Output of a DFT surrogate for known or invented materials (not calculations)

| compound | method | remark | Young's modulus E [GPa] |
|---|---|---|---|
| non-crystalline HfO2–TiO2–ZrO2–SrO (50 mol% HfO2, 28 mol% TiO2, 11 mol% ZrO2, 11 mol% SrO) | ML-r²SCAN+rVV10 | a learned potential made the glass | 124 |
| non-crystalline TiO2-Nb2O5-ZrO2 (molar ratio 85.6:7:7.5) | ML-r²SCAN+rVV10 | a learned potential made the glass | 118 |
| non-crystalline Y0.66Mg0.17B0.09Sc0.08O0.74N0.45 | ML-r²SCAN+rVV10 | a learned potential made the glass | 107 |
| non-crystalline C33O25N22Si20 (ρ = 2.199 g/cm³) | ML-r²SCAN+rVV10 | a learned potential made the glass | 126 |
| non-crystalline B2O3–Al2O3–SrO (42.2 mol% B2O3, 30.2 mol% Al2O3, 27.6 mol% SrO) | ML-r²SCAN+rVV10 | a learned potential made the glass | 61 |
| non-crystalline SiO2-ZrO2 (molar ratio 51:49) | ML-r²SCAN+rVV10 | a learned potential made the glass | 87 |
| non-crystalline B0.66Zr0.22Si0.12O1.11N0.37 | ML-r²SCAN+rVV10 | a learned potential made the glass | 77 |
| non-crystalline As52Al48 | ML-r²SCAN+rVV10 | a learned potential made the glass | 64 |
| non-crystalline Se68Te18Ge14 | ML-r²SCAN+rVV10 | a learned potential made the glass | 14.4 |
| a-Mn72P22Co6 | ML-r²SCAN | a learned potential made the glass; the modulus is about 15% above a fully relaxed glass's | 117 |
| amorphous Al53Nb39V8 oxide | ML-r²SCAN+rVV10 | a learned potential made the glass | 109 |
| amorphous Bi78Si22 oxide | ML-r²SCAN+rVV10 | a learned potential made the glass | 48.8 |
| a-Fe56Co25Ti19 | ML-r²SCAN | a learned potential made the glass; the modulus is about 15% above a fully relaxed glass's | 142 |
| amorphous Hf56Al34Zr10 oxide | ML-r²SCAN+rVV10 | a learned potential made the glass | 153 |
| non-crystalline TiO2–Bi2O3–In2O3 (60.1 mol% TiO2, 20.3 mol% Bi2O3, 19.6 mol% In2O3) | ML-r²SCAN+rVV10 | a learned potential made the glass | 87 |
| non-crystalline Se71Te19Ge10 | ML-r²SCAN+rVV10 | a learned potential made the glass | 14.2 |
| amorphous Nb60Ge34Al6 oxide | ML-r²SCAN+rVV10 | a learned potential made the glass | 60 |
| non-crystalline TeO2-SiO2 (molar ratio 73:27) | ML-r²SCAN+rVV10 | a learned potential made the glass | 49.4 |
| non-crystalline C32N6Si62 (ρ = 2.255 g/cm³) | ML-r²SCAN+rVV10 | a learned potential made the glass | 137 |
| non-crystalline HfO2–SiO2–Al2O3 (66.7 mol% HfO2, 29.2 mol% SiO2, 4.2 mol% Al2O3) | ML-r²SCAN+rVV10 | a learned potential made the glass | 119 |
| non-crystalline Si0.74Sr0.26O1.08N0.44 | ML-r²SCAN+rVV10 | a learned potential made the glass | 90 |
| a-Co64B21Zr12Nb3 | ML-r²SCAN | a learned potential made the glass; the modulus is about 15% above a fully relaxed glass's | 169 |
| non-crystalline Al0.73B0.21Si0.06O0.16N0.91 | ML-r²SCAN+rVV10 | a learned potential made the glass | 223 |
| non-crystalline Hf0.61Sc0.22Zr0.1Y0.07O1.52N0.23 | ML-r²SCAN+rVV10 | a learned potential made the glass | 147 |
| non-crystalline SiO2-B2O3-P2O5 (molar ratio 89.5:7.7:2.8) | ML-r²SCAN+rVV10 | a learned potential made the glass | 57 |
| a-Ir89Y11 | ML-r²SCAN | a learned potential made the glass; the modulus is about 15% above a fully relaxed glass's | 161 |
| Zr0.81La0.19O1.385N0.346 glass | ML-r²SCAN+rVV10 | a learned potential made the glass | 127 |
| non-crystalline SrO-Nb2O5 (molar ratio 88.9:11.1) | ML-r²SCAN+rVV10 | a learned potential made the glass | 55 |
| non-crystalline Al0.61Si0.39O0.96N0.49 | ML-r²SCAN+rVV10 | a learned potential made the glass | 167 |
| amorphous Co62Si38 oxynitride with 39% N | ML-r²SCAN+rVV10 | a learned potential made the glass | 117 |
| amorphous Fe29Co41P30 | ML-r²SCAN | a learned potential made the glass; the modulus is about 15% above a fully relaxed glass's | 168 |
| amorphous Ti74As26 oxide | ML-r²SCAN+rVV10 | a learned potential made the glass | 92 |